Task: estimate the ML-DFT-r2SCAN result for monoclinic Be3 F18 Mg3 Na2 Zn2 (C2/c).
Answer: frequency of the strongest IR mode 819 cm-1

Task: estimate the ML-r²SCAN+U and HSE06 result for orthorhombic Fe1 O16 Sn3 Ti4 (Cmmm).
Answer: frequency of the strongest IR mode 275 cm-1

Q: What does ML-r²SCAN+rVV10 and r²SCAN give for orthorhombic Ag1 Na3 O1 Se4 W1 (Pmn2₁)?
A: The frequency of the strongest IR mode is 783 cm-1.

Q: What does ML-DFT-r2SCAN give for tetragonal Ag1 Ni2 O4 P1 (I4̄2m)?
A: The frequency of the strongest IR mode is 983 cm-1.

Task: estimate the ML-r²SCAN+U and HSE06 result for triclinic Cr1 La2 Na1 O6 (P1̄).
Answer: frequency of the strongest IR mode 604 cm-1

Q: What does ML-r²SCAN+U and HSE06 give for Sr3CoO5 (I4/mcm)?
A: The frequency of the strongest IR mode is 644 cm-1.

Q: What does ML-DFT-r2SCAN give for orthorhombic ordered Sn₀.₂₅Si₀.₇₅O₂ (Pmmm)?
A: The frequency of the strongest IR mode is 668 cm-1.

Task: estimate the ML-r²SCAN+rVV10 and r²SCAN result for rhombohedral Bi2 S4 Sn1 (R3̄m).
Answer: frequency of the strongest IR mode 71 cm-1

Q: What does ML-DFT-r2SCAN give for CoSn2O4 (P2)?
A: The frequency of the strongest IR mode is 425 cm-1.

Task: estimate the ML-DFT-r2SCAN result for orthorhombic Cr1 O6 W1 (Amm2).
Answer: frequency of the strongest IR mode 604 cm-1

Q: What does ML-DFT-r2SCAN give for monoclinic Ba1 Br6 Zr1 (P2₁/c)?
A: The frequency of the strongest IR mode is 207 cm-1.

Q: What does ML-DFT-r2SCAN give for monoclinic F1 In1 O4 W1 (C2/m)?
A: The frequency of the strongest IR mode is 878 cm-1.

Q: What does ML-r²SCAN+rVV10 and r²SCAN give for hexagonal AlS (aluminum monosulfide) (P6₃/mmc)?
A: The frequency of the strongest IR mode is 367 cm-1.

Task: estimate the ML-r²SCAN+U and HSE06 result for Ac6Pu2Pb4O21 (Fd-3m).
Answer: frequency of the strongest IR mode 315 cm-1

Q: What does ML-r²SCAN+U and HSE06 give for orthorhombic Al1 In1 Mn1 O5 (Pnnm)?
A: The frequency of the strongest IR mode is 570 cm-1.

Task: estimate the ML-r²SCAN and HSE06 result for monoclinic Br8 Cu2 Sn1 (C2/m).
Answer: frequency of the strongest IR mode 202 cm-1

Q: What does ML-r²SCAN+U and HSE06 give for Bi2CrO6 (Pbcn)?
A: The frequency of the strongest IR mode is 566 cm-1.

Q: What does ML-DFT-r2SCAN give for tetragonal LiCa₂C₃H (P4/mbm)?
A: The frequency of the strongest IR mode is 1336 cm-1.

Q: What does ML-r²SCAN+rVV10 and HSE06 give for Cs2CoS2 (Ibam)?
A: The frequency of the strongest IR mode is 264 cm-1.

Task: estimate the ML-r²SCAN and PBEsol+U result for rhombohedral K3 Li1 S8 Zr3 (R3̄m).
Answer: frequency of the strongest IR mode 165 cm-1

Task: estimate the ML-DFT-r2SCAN result for Na9Sr2V2PO14 (Cmcm).
Answer: frequency of the strongest IR mode 863 cm-1

Q: What does ML-r²SCAN+U and HSE06 give for tetragonal At6 Fe2 Zn1 (P4₂/mnm)?
A: The frequency of the strongest IR mode is 134 cm-1.

Task: estimate the ML-DFT-r2SCAN result for Y6AlZn2CrSe7S7 (P-1).
Answer: frequency of the strongest IR mode 258 cm-1